Estimated by a model fitted to DFT

[ML-predicted HSE06] bixbyite In2O3, Fe substituting for In and a single Ti atom replacing In side by side: binding energy (Fermi level at mid-gap) = 0.05 eV
[estimated HSE06] HfZrO4 [Pc], Si_Hf-Li_i pair, an ordered alloy: binding energy evaluated at mid-gap = 0.85 eV